Surrogate-model predictions

| Formula | Functional | Remark | Result |
|---|---|---|---|
| Ba3SnO (110) deposited on Co2MnAl (110) | ML-predicted r2SCAN+rVV10 | - | ideal work of separation (W_sep) 1.25 J/m^2 |
| discandium carbide (01-11) deposited on FeAl6 (100) | ML-predicted r2SCAN+rVV10 | - | ideal work of separation (W_sep) 2.41 J/m^2 |
| YPt3 (100) deposited on barium stannate (100) | ML-predicted r2SCAN+rVV10 | this method failed a lab check: work of separation | ideal work of separation (W_sep) 3.24 J/m^2 |
| calcium peroxide (001) deposited on monoclinic zirconia (11-1) | ML-predicted r2SCAN+rVV10 | - | ideal work of separation (W_sep) 0.9 J/m^2 |
| TbHg (111) deposited on NbGa3 (001) | ML-predicted r2SCAN+rVV10 | - | ideal work of separation (W_sep) 2.63 J/m^2 |
| Ti3O (10-10) deposited on terbium (10-11) | ML-predicted r2SCAN+rVV10 | - | ideal work of separation (W_sep) 3.02 J/m^2 |
| potassium aurate (010) deposited on rubidium telluride (110) | ML-predicted r2SCAN+rVV10 | - | ideal work of separation (W_sep) 0.24 J/m^2 |
| silver (110) deposited on zirconium ditelluride (0001) | ML-predicted r2SCAN+rVV10 | - | ideal work of separation (W_sep) 0.92 J/m^2 |
| boron suboxide (01-12) deposited on CuBS2 (101) | ML-predicted r2SCAN+rVV10 | - | ideal work of separation (W_sep) 2.27 J/m^2 |
| iridium oxide (101) deposited on Ba3As14 (011) | ML-predicted r2SCAN+rVV10 | this method failed a lab check: work of separation | ideal work of separation (W_sep) 0.76 J/m^2 |
| R32 Ni3S2(10-11) on C2/c NdB3O6(10-1) | ML-predicted r2SCAN+rVV10 | this method failed a lab check: work of separation | ideal work of separation (W_sep) 0.54 J/m^2 |
| TiW (100) [bcc (100)] deposited on LaRh2 (111) | ML-predicted r2SCAN+rVV10 | - | ideal work of separation (W_sep) 3.43 J/m^2 |
| TiW (111) [bcc (111)] deposited on indium monotelluride (111) | ML-predicted r2SCAN+rVV10 | - | ideal work of separation (W_sep) 3.33 J/m^2 |
| strontium dialuminate (110) deposited on ThCu2P2 (0001) | ML-predicted r2SCAN+rVV10 | - | ideal work of separation (W_sep) 1.02 J/m^2 |
| rhodium (111) deposited on Ni3Sn4 (100) | ML-predicted r2SCAN+rVV10 | - | ideal work of separation (W_sep) 3.46 J/m^2 |
| niobium (100) deposited on arsenic (0001) | ML-predicted r2SCAN+rVV10 | - | ideal work of separation (W_sep) 3.31 J/m^2 |
| Pt(001) on KCl(001) (rock salt structure) | ML-predicted r2SCAN+rVV10 | this method failed a lab check: a work of adhesion's change between two substrates | separation work 0.54 J/m^2 |
| CoPt (100) deposited on Ta2Te3 (20-1) | ML-predicted r2SCAN+rVV10 | - | ideal work of separation (W_sep) 1.43 J/m^2 |
| ytterbium (100) deposited on LaRh (010) | ML-predicted r2SCAN+rVV10 | - | ideal work of separation (W_sep) 1.39 J/m^2 |
| manganese aluminum (001) deposited on potassium magnesium fluoride (100) | ML-predicted r2SCAN+rVV10 | this method failed a lab check: work of separation | ideal work of separation (W_sep) 0.73 J/m^2 |
| titanium (0001) bonded to sodium fluoride (001) | ML-predicted r2SCAN+rVV10 | this method failed a lab check: a work of adhesion's change between two substrates | separation work 0.62 J/m^2 |
| BaMoO3 (111) deposited on zirconium monosilicide (001) | ML-predicted r2SCAN+rVV10 | - | ideal work of separation (W_sep) 2.9 J/m^2 |
| I4/mcm Hf2Ge(211) on Pnma Ni2Ge(001) | ML-predicted r2SCAN+rVV10 | - | ideal work of separation (W_sep) 3.84 J/m^2 |
| Zr2Ni (101) deposited on ZrNi3 (10-10) | ML-predicted r2SCAN+rVV10 | - | ideal work of separation (W_sep) 4.12 J/m^2 |